Estimates for ideal, clean interfaces

compound & method & remark & work of separation [J m⁻²] \\
\hline
film of Pb (001) on BeO (10−10) & ML-predicted r2SCAN+rVV10 & this method failed a lab check: a work of adhesion's change between two substrates & 0.37 \\
tetragonal Mo$_{5}$Ge$_{3}$ (100) grown on tetragonal Ta$_{2}$Se (001) & ML-predicted r2SCAN+rVV10 & - & 1.07 \\
tetragonal FePd (101) grown on orthorhombic Si$_{2}$N$_{2}$O (100) & ML-predicted r2SCAN+rVV10 & this method failed a lab check: work of separation & 2.61 \\
hexagonal Nb$_{2}$GaC (0001) grown on hexagonal K$_{3}$Sb (0001) & ML-predicted r2SCAN+rVV10 & this method failed a lab check: work of separation & 1.49 \\
cubic V$_{3}$Sb (110) grown on hexagonal NbAu$_{2}$ (11-20) & ML-predicted r2SCAN+rVV10 & - & 4.42 \\
cubic Al (111) grown on cubic SrF$_{2}$ (111) & ML-predicted r2SCAN+rVV10 & this method failed a lab check: work of separation & 0.46 \\
tetragonal Zr$_{2}$Si (001) grown on tetragonal Ca$_{4}$Bi$_{2}$O (001) & ML-predicted r2SCAN+rVV10 & this method failed a lab check: work of separation & 1.51 \\
Fd-3m YRh2(100) on P-3m1 CaI2(0001) & ML-predicted r2SCAN+rVV10 & this method failed a lab check: work of separation & 0.55 \\